Estimates, from a fitted model

ML-estimated band-gap energy [eV]:
NaSi3Sb3 1.34
Be3V2Se8 1.07
Hf0.85Sn0.15O2 5.45
TlRb(PSe4)2 1.98
KCu2B0.94Sc0.06O3F2 2.88
cubic LiHfCu3Se4 (#215) 2.32
Sr3Sc4Ti3As6O30 3.25
LiSc0.2In0.8I4O12 4.17